ML-DFT (r2SCAN) gives Fe2ZnS4 (P-42m) (at 300 K) an isotopically pure lattice thermal conductivity of 11.8 W/(m K).
ML-r2SCAN+rVV10 predicts that CaTe2 (Pa-3) has a mean lattice thermal conductivity with one isotope of each element at 300 K by the Boltzmann equation in r2SCAN of 1.40 W/(m K).
ML-DFT (r2SCAN) gives PaSrGeBrO4 (Pnma) a mean lattice thermal conductivity with one isotope of each element at 300 K by the Boltzmann equation in r2SCAN of 2.16 W/(m K).
ML-r2SCAN+rVV10 gives CdInSbTe (R3m) (temperature: 300) a mean lattice thermal conductivity with one isotope of each element at 300 K by the Boltzmann equation in r2SCAN of 5.9 W/(m K).
ML-DFT (r2SCAN) gives K4Be3O5 (C2/c) (at 300 K) an isotopically pure lattice thermal conductivity of 1.45 W/(m K).
ML-DFT (r2SCAN) gives Ta2ZnSe4 (Pbcm) (temperature: 300) a mean lattice thermal conductivity with one isotope of each element at 300 K by the Boltzmann equation in r2SCAN of 6.3 W/(m K).
ML-r2SCAN+rVV10 gives La7Ge2HAu2S16 (Pmm2) a mean lattice thermal conductivity with one isotope of each element at 300 K by the Boltzmann equation in r2SCAN of 1.10 W/(m K).
ML-DFT (r2SCAN) gives PtGeP2 (Pbcn) (at 300 K) an isotopically pure lattice thermal conductivity of 34 W/(m K).
ML-r2SCAN+U gives CrTl2KF6 (Fm-3m) (at 300 K) an isotopically pure lattice thermal conductivity of 0.76 W/(m K).
ML-r2SCAN+rVV10 gives Ca2VCd3Hg3Te10 (Cm) (at 300 K) an isotopically pure lattice thermal conductivity of 0.39 W/(m K).
ML-r2SCAN+U predicts that BaSrCo2Pt4O12 (P3m1) (at 300 K) has an isotopically pure lattice thermal conductivity of 7.9 W/(m K).
ML-DFT (r2SCAN) predicts that Sr4Nd4Ga3AlO16 (P1) (temperature: 300) has a mean lattice thermal conductivity with one isotope of each element at 300 K by the Boltzmann equation in r2SCAN of 2.40 W/(m K).
ML-r2SCAN+rVV10 gives V4O9Br4 (P4/nmm) (at 300 K) an isotopically pure lattice thermal conductivity of 2.37 W/(m K).
ML-DFT (r2SCAN) predicts that LaBi3Ge3Se9Te3 (R3c) has a mean lattice thermal conductivity with one isotope of each element at 300 K by the Boltzmann equation in r2SCAN of 0.38 W/(m K).
ML-DFT (r2SCAN) gives GaCuTeS (Cc) (at 300 K) an isotopically pure lattice thermal conductivity of 8.3 W/(m K).
ML-r2SCAN+U gives Na4Mn2Si3O10 (C2/c) (at 300 K) an isotopically pure lattice thermal conductivity of 2.12 W/(m K).
ML-DFT (r2SCAN) gives NaTiO5As (P2_1/c) (at 300 K) an isotopically pure lattice thermal conductivity of 2.92 W/(m K).
ML-DFT (r2SCAN) gives NaY2TiO5Cl (P4/nmm) (at 300 K) an isotopically pure lattice thermal conductivity of 4.4 W/(m K).
ML-DFT (r2SCAN) predicts that Ag2MnGeS4 (Pmn21) (at 300 K) has an isotopically pure lattice thermal conductivity of 0.90 W/(m K).
ML-DFT (r2SCAN) gives Mg6Se5S (P31m) (at 300 K) an isotopically pure lattice thermal conductivity of 15.2 W/(m K).
ML-r2SCAN+U predicts that MgZrF6 (magnesium hexafluorozirconate) (P2_1/c) (at 300 K) has an isotopically pure lattice thermal conductivity of 2.79 W/(m K).
ML-r2SCAN+rVV10 predicts that Ba3Ge10Te10S3 (R3) (temperature: 300) has a mean lattice thermal conductivity with one isotope of each element at 300 K by the Boltzmann equation in r2SCAN of 0.50 W/(m K).
ML-DFT (r2SCAN) predicts that Bi3LaGe3Se3O9 (I4/mmm) (temperature: 300) has a mean lattice thermal conductivity with one isotope of each element at 300 K by the Boltzmann equation in r2SCAN of 1.55 W/(m K).
ML-DFT (r2SCAN) gives Dy2Ti2O7 (dysprosium titanate) (Fd-3m) (at 300 K) an isotopically pure lattice thermal conductivity of 1.73 W/(m K).